Predictions of a model fitted to DFT for known or invented materials (not first-principles results).

formula	space group	system	theory	remark	result
Rb3LaO3	Pm-3m, #221	-	ML-r2SCAN meta-GGA	-	ion-clamped dielectric constant (r²SCAN) 3.23
Zn2AlPN4	Pmn21, #31	-	ML-r2SCAN+rVV10	-	CBM effective mass 0.33 mₑ
interface of InAs with In0.4375Al0.375Ga0.1875As0.75Sb0.25, strained to InP (110)	-	-	ML-HSE06 with spin–orbit coupling	this method failed a lab check	conduction band discontinuity ΔEc (positive if higher in In0.4375Al0.375Ga0.1875As0.75Sb0.25) 0.60 eV
NaInSe2	I-42d	(110) surface, from the bulk band edges	ML-HSE06 hybrid DFT	-	ionization energy 6.08 eV
interface of β-Al0.25In0.5Ga1.25O3 with β-(InxGa1−x)2O3 (x = 0.125), strained to β-Al1.25In0.25Ga0.5O3 (001)	-	-	an ML model of a dielectric-dependent hybrid with spin–orbit coupling	this method failed a lab check	conduction band discontinuity ΔEc (positive if higher in β-In0.25Ga1.75O3) 0.05 eV
Ca6SnGe2N8	P21/c, #14	-	ML-r2SCAN meta-GGA	without LO-TO splitting	highest-frequency Γ mode without LO–TO splitting 755 cm-1
Ta5Nb2Pt	C2/m, #12	-	ML-r2SCAN meta-GGA	-	predicted electronic band gap 0.00 eV
Hf4Ga2CN	P-3m1, #164	-	ML-r2SCAN meta-GGA	-	unscreened plasma frequency 3.92 eV
BaZn2O3	Immm, #71	potassium incorporated on the barium sublattice (K_Ba)	ML-HSE06 hybrid DFT	further charges may be stable	charge-state transition level (+/0) referenced to the VBM 0.01 eV
BaSbO2Cl	Cmcm, #63	-	ML-G0W0 with spin-orbit coupling	-	predicted electronic band gap 4.93 eV
Mn2SiF8	I-4m2, #119	-	ML-r2SCAN+rVV10	-	CBM effective mass 0.58 mₑ
LiURh2	P4/mmm	-	ML-DFT (PBEsol)	-	formation enthalpy -0.43 eV/atom